Estimates for ideal, clean interfaces

## Sn(100) on a rock salt-structured TiC(110) substrate
ML-estimated r2SCAN+rVV10 results
remark: this method has passed no lab check, and failed one on pairs that react
ideal work of separation: 2.51 J/m²